Compound, Symmetry, System, Functional, Remark, Result
CaAlSn3, I-4m2, -, ML-DFT-r2SCAN, -, unscreened Drude plasma energy 5.43 eV
Co2AgGa3, Cmmm, -, ML-DFT-r2SCAN, -, resistivity–mean free path product along the best axis 13.1 ×10⁻¹⁶ Ω m²
TiRu3C, Pm-3m, "neutral C vacancy, under carbon-rich conditions", ML-DFT-r2SCAN, -, ΔM_tot 0.00 μB
CaNbN3, Imma, -, ML-DFT-r2SCAN, -, transverse sound velocity 3.89 km s⁻¹
YAl3Ga2, Cmmm, -, ML-DFT-r2SCAN, -, mean sound speed 2.96 km s⁻¹
Ba2MgHf3Sn4, P-4m2, -, ML-DFT-r2SCAN, -, mean atomic volume 28.7 Å³/atom
Pt6AuMg5, Immm, -, ML-DFT-r2SCAN, -, L* value 80.7
Na3Cu3Si2Te4S4, P63/mmc, -, ML-DFT-r2SCAN, -, crystallographic density Dx 3.86 g/cm³
AgIn6Sn2, C2/m, -, ML-DFT-r2SCAN, -, reflectance at a wavelength of 450 nm 84.0 %
Nd2Gd3Zr2Al5Te2O17, P-1, -, ML-r2SCAN+rVV10, -, ΘD 496 K
Al4SnO7, Pmn21, "Si on Al's site, in the growth that favours it most", ML-r2SCAN with HSE06 band edges, further charges may be stable, "formation energy (charge 0, Fermi level at VBM) 1.91 eV"
Y4Se5S, Cm, -, ML-r2SCAN+rVV10, -, average phonon frequency 146 cm-1
Tb2Hf8ScCr3, P4, -, ML-DFT-r2SCAN, -, imaginary permittivity ε″ at 633 nm 19.4
Mg2FeScO5, P63/mmc, -, ML-r2SCAN+U, -, energy of the lowest non-ferromagnetic order relative to the ferromagnetic state -188 meV per magnetic atom
Na2SrSiSe4, C2, -, ML-r2SCAN+rVV10, -, hole eff. mass (c direction) 1.44 m_0
Cs15Rb5S4F8, C2, -, ML-DFT-r2SCAN, -, L* value 33.2